Estimates for ideal, clean interfaces

estimated r2SCAN+rVV10 predicts that P4/mmm CuAu(101) with a P42/mnm V8N(100) overlayer has an interface separation energy of 4.27 J m-2.
estimated r2SCAN+rVV10 predicts that Hf(0001) on MoO3(100) (molybdite structure) (remark: this method failed a lab check: a work of adhesion's change between two substrates) has a work of interfacial separation per unit area of 4.98 J m-2.
estimated r2SCAN+rVV10 gives F-43m HoAuSn(110) with an I4/mmm Na2HgO2(110) overlayer an interface separation energy of 1.43 J m-2.
estimated r2SCAN+rVV10 gives C2/m Ni3Sn4(100) with an I4/mmm TiGa3(112) overlayer an interface separation energy of 2.73 J m-2.
estimated r2SCAN+rVV10 predicts that P4/nmm BiOF(001) on P-3m1 AgScSe2(10-14) has an interface separation energy of 0.63 J m-2.
estimated r2SCAN+rVV10 predicts that I-42d AgInTe2(110) with a Pnma TiSi(110) overlayer (remark: this method failed a lab check: work of separation) has an interface separation energy of 1.19 J m-2.
estimated r2SCAN+rVV10 predicts that P-4m2 AlInP2(100) [zincblende (110)] on Cmcm BaPdS2(010) has an interface separation energy of 0.74 J m-2.
estimated r2SCAN+rVV10 predicts that the Pd(001)–aluminium diboride-structured MgB2(10−11) interface (remark: this method has passed no lab check, and failed one on pairs that react) has a work of interfacial separation per unit area of 3.86 J m-2.
estimated r2SCAN+rVV10 predicts that the AgMg(110)–V-terminated A15-structured V3Si(111) interface (remark: this method has passed no lab check, and failed one on pairs that react) has a work of interfacial separation per unit area of 2.52 J m-2.
estimated r2SCAN+rVV10 gives C2/m In2Ge2O7(010) with a Fm-3m Au(111) overlayer (remark: this method failed a lab check: work of separation) an interface separation energy of 1.01 J m-2.
estimated r2SCAN+rVV10 gives P-3m1 MgO2H2(0001) with a P6/mmm TaB2(0001) overlayer (remark: this method failed a lab check: work of separation) an interface separation energy of 0.47 J m-2.
estimated r2SCAN+rVV10 predicts that Ibam SiS2(100) on P63/mmc InSe(0001) has an interface separation energy of 0.14 J m-2.